Machine-learning estimates, not calculations

the hexagonal Sr (10-11)/tetragonal BaTiO3 (100) interface was studied in estimated r2SCAN+rVV10 (remark: this method failed a lab check: work of separation), where its ideal work of separation equals 2.51 J/m2.
Within estimated r2SCAN+rVV10, the inverse perovskite Ti3AlN (100)/orthorhombic ZrPtGe (101) interface is found to have an ideal work of separation of 3.36 J/m2.
Within estimated r2SCAN+rVV10, the cubic CaO (100)/monoclinic ScNbO4 (11-1) interface is found to have an ideal work of separation of 0.85 J/m2.
Within estimated r2SCAN+rVV10, F-43m CdS(110) on P3221 SiO2(10-11) is found to have an ideal work of separation of 1.37 J/m2.